Estimated by a model fitted to DFT

PrPt2(100) on top of gallium arsenide (100) by surrogate r2SCAN+rVV10 (remark: this method failed a lab check: work of separation) -> interfacial work of separation 2.8 J/m^2
AuSn4(010) on top of indium antimonide (100) by surrogate r2SCAN+rVV10 (remark: this method failed a lab check: work of separation) -> interfacial work of separation 1.1 J/m^2
Ta6S(001) on top of pentaniobium trisilicide (101) by surrogate r2SCAN+rVV10 -> interfacial work of separation 4.8 J/m^2
silver(100) on top of Ir2Si(001) by surrogate r2SCAN+rVV10 -> interfacial work of separation 2.5 J/m^2